These calculated values have been blurred a little, so none is exact.

If you need the highest transition-state energy among solute hops for vacancy-mediated arsenic diffusion on the phosphorus sublattice in InP (charge state -1), approximate DFT-r2SCAN gives 1.9 eV.
Approximate DFT-r2SCAN | vacancy-mediated ruthenium diffusion on the tantalum sublattice in TaN (P6̄m2, WC-type) (remark: 2 of the search's elastic bands or relaxations gave no result, which could hide a lower path) | highest transition-state energy among solute hops | 3.41 eV
Modelling vacancy-mediated beryllium diffusion on the gallium sublattice in GaN (charge state -4) (remark: The guest and the vacancy have formal charges of one sign, so they may repel, and be kept together only by the definition) with approximate DFT-r2SCAN, one finds that the highest transition-state energy among solute hops is 2.52 eV.
Note on vacancy-mediated chlorine diffusion on the oxygen sublattice in Y₂O₃ (Ia3̄, bixbyite, charge state +3): highest transition-state energy among solute hops with approximate DFT-HSE06 is 1.15 eV.
The approximate DFT-r2SCAN data give the highest transition-state energy among solute hops for vacancy-mediated antimony diffusion on the silicon sublattice in SiC (P6₃mc, 4H, charge state -2, unpaired electrons: 1) as about 1.8 eV.
When vacancy-mediated tantalum diffusion on the titanium sublattice in TiO₂ (I4₁/amd, anatase, charge state -3) (remark: The r2SCAN search in 96 sites also met a path whose top is at only about 2.3 eV) is treated with approximate DFT-r2SCAN, the highest transition-state energy among solute hops is about 1.66 eV.
This section concerns vacancy-mediated zirconium diffusion on the indium sublattice in In₂O₃ (Ia3̄, bixbyite, charge state -2), whose highest transition-state energy among solute hops in approximate DFT-HSE06 is 2.4 eV.
Result for vacancy-mediated gallium diffusion on the ruthenium sublattice in Ru, approximate DFT-r2SCAN level, highest transition-state energy among solute hops: 0.69 eV.
In this work, the highest transition-state energy among solute hops for vacancy-mediated titanium diffusion on the zirconium sublattice in ZrO₂ (P2₁/c, monoclinic, charge state -4) at the approximate DFT-HSE06 level is 2.1 eV.
Approximate DFT-r2SCAN | vacancy-mediated palladium diffusion on the titanium sublattice in Ti (P6₃/mmc, hcp) | highest transition-state energy among solute hops | about 0.89 eV
Going by approximate DFT-r2SCAN, the highest transition-state energy among solute hops for In migration by the vacancy mechanism in HfO2 (P21/c, monoclinic, on Hf's site, paired with a vacancy of Hf, charge -5) (remark: The guest and the vacancy have formal charges of one sign, so they may repel, and be kept together only by the definition) should be 1.0 eV.
Here the highest transition-state energy among solute hops for vacancy-mediated cadmium diffusion on the beryllium sublattice in BeO (P6₃mc, wurtzite, charge state -2) is given by approximate DFT-HSE06 as about 0.2 eV.
For vacancy-mediated hafnium diffusion on the aluminum sublattice in Al₂O₃ (C2/m, θ-phase, charge state -2), the approximate DFT-r2SCAN highest transition-state energy among solute hops is 1.62 eV.
At the approximate DFT-r2SCAN level, the highest transition-state energy among solute hops for vacancy-mediated chromium diffusion on the niobium sublattice in Nb is about 0.92 eV.
